All results below come from a machine-learned surrogate that estimates what the named method would give; none is a calculation or measurement. Some random noise has been added.

Evaluating the neutral-state binding energy for interstitial Mo as a nearest neighbour of the Ta_i defect in GeO2 (P3121) with ML-predicted HSE06 gives 0.31 eV.
With ML-predicted HSE06, the full dissociation energy (cost of separating the cluster into a vacancy and individual dopants, all neutral) for a vacancy with four S on neighbouring lattice sites in Ge (Fd-3m) is 8.64 eV.
Result for the N_As substitutional defect immediately neighbouring Se at a site normally held by As in BAs, ML-predicted HSE06 level, neutral-pair binding energy (positive when the pair is more stable than its separate neutral parts): 1.15 eV.
Q: What is the ML-predicted r2SCAN bulk-to-interface transfer energy (dopant energy at the best interface site minus that in the semiconductor) for the RhSi/Si(110) interface with Ga on a host lattice site (remark: an idealized interface)? A: about -1.03 eV.
Evaluating the neutral-pair binding energy (positive when the pair is more stable than its separate neutral parts) for interstitial Au adjacent to Y on the Ga sublattice in Ga2O3 (C2/m) with ML-predicted HSE06 gives 0.0 eV.
Entry for the C_i defect added to a vacancy whose nearest neighbours include one In in Si (Fd-3m) (remark: all defects neutral): ML-predicted HSE06 incremental interstitial binding energy = 5.5 eV.
For CaF2 (Fm-3m) containing S at a site normally held by F and substitutional Ge on the Ca site as nearest neighbours, we find the ML-predicted HSE06 binding energy (energy released when two neutral defects form a neutral pair) to be 6.9 eV.
Entry for Al(111) on B-ended HfB2(0001) (aluminium diboride structure) with O at an areal density of 11.8 nm^-2 between them (remark: this method has passed no lab check, and failed one on pairs that react): ML-predicted r2SCAN+rVV10 relaxed work of separation = about 1.5 J/m².
ML-predicted r2SCAN+rVV10 | Rh(001)/ZnAl2O4(001) (spinel structure) with N at a coverage of 0.89 ML between film and substrate (remark: this method failed a lab check: a work of adhesion's change between two substrates) | relaxed interfacial work of separation | 0.6 J/m²
With the ML-predicted HSE06 functional, the binding energy (separated minus paired, all defects neutral) for the first-neighbour pair formed by one N atom in place of a host Si atom and a single Ni atom replacing Si in SiGe (F-43m) works out to about 1.3 eV.
In the ML-predicted HSE06 description of the As2V cluster in silicon, the total association energy (energy released when the vacancy and all dopants come together, all species neutral) is 3.8 eV.
Note on the nearest-neighbour configuration of the C-on-P substitution and interstitial Co in GaP (F-43m) (remark: all defects neutral): pair binding energy with ML-predicted HSE06 is 1.64 eV.
Note on an interface holding an amount of N equivalent to 1/3 ML between Pt(001) and Li-ended γ-LiAlO2-type LiAlO2(101) (remark: not checked against measurements): work of adhesion (energy per area to part the interface into relaxed surfaces, leaving the impurity where the energy is lower) with ML-predicted r2SCAN is 0.5 J/m2.
Turning to the Zn2P2V cluster in germanium, the ML-predicted HSE06 vacancy-dopant cluster binding energy (amount by which the neutral cluster lies below all its isolated neutral parts) amounts to about 5.14 eV.
We consider one Li atom in place of a host Ge atom and one H atom in an interstitial position on neighbouring sites in quartz-type GeO2, for which the ML-predicted HSE06 binding energy (energy released when two neutral defects form a neutral pair) is 5.2 eV.
What does ML-predicted r2SCAN give for the minimum segregation energy (interface minus semiconductor interior, at the most favourable site) of the Al-on-Ge substitution at the Ge(001) face beneath a layer of amorphous AlLaO3 (remark: an idealized interface; a learned potential made the glass)? about -3.2 eV.
ML-predicted r2SCAN+rVV10 relaxed interfacial work of separation for an interface holding Zr at a coverage of 0.42 ML between Pt3Sn(111) and O-ended PdCoO2(0001) (delafossite structure) (remark: this method has passed no lab check, and failed one on pairs that react): 3.02 J/m².
